Approximate values: calculated results with some random noise added.

For a system consisting of a Σ11(113) grain boundary in Ir with N in hole 1, in a 2-fold cell, the approximate LDA (Quantum ESPRESSO, on a learned potential's structure) energy of segregation per defect is 0.3 eV.
We report the approximate r2SCAN energy barrier for three-dimensional migration for Zn migration by the interstitial mechanism in Cu2O (Pn-3m, cuprite, charge 0) as 1.3 eV.
At the approximate r2SCAN level, the 3D migration energy Em (upper bound) for interstitial sulfur (S_i) diffusion in 4H-SiC (neutral) is 2.2 eV.
We consider vacancy-mediated manganese diffusion on the nickel sublattice in Ni, for which the approximate r2SCAN diffusional activation energy is about 3.0 eV.
The approximate PBE0 ε(+/0) − Ev for the complex formed by a copper-on-zinc substitution and a sulfur-on-oxygen substitution (Cu_Zn–S_O) in zinc oxide ZnO (remark: Cu_Zn–S_O can rearrange into a lower defect) is about 0.94 eV.
Within approximate r2SCAN, the max. ETS over solute jumps for Cl migration by the vacancy mechanism in GeO2 (P42/mnm, rutile, on O's site, paired with a vacancy of O, charge +1) comes to 3.5 eV.
For the complex formed by a boron-on-aluminum substitution and a carbon-on-nitrogen substitution (B_Al–C_N) in aluminum nitride AlN (remark: B_Al–C_N(+3) has rearranged away from the named sites), the metastable ε(4+/3+) − Ev expected from approximate HSE06 is 0.14 eV.
According to approximate r2SCAN+rVV10 with HSE06 band edges, the band offset VBM(SnO2) − VBM(Bi2Al4O9) for the tetragonal SnO2(100)/mullite-type Bi2Al4O9(010) heterojunction equals -0.91 eV.
With the approximate r2SCAN functional, the complex binding energy (> 0 is attractive) for (Ga_Al-Hf_Al)^+ formed from Ga_Al^0 + Hf_Al^+ for the complex formed by a gallium-on-aluminum substitution and a hafnium-on-aluminum substitution (Ga_Al–Hf_Al) in aluminum nitride AlN works out to 0.07 eV.
